Estimated by a model fitted to DFT

film of magnesium (0001) (P6_3/mmc) on La2BiO2 (101) (I4/mmm); ML-r2SCAN+rVV10; work of separation 1.1 J m-2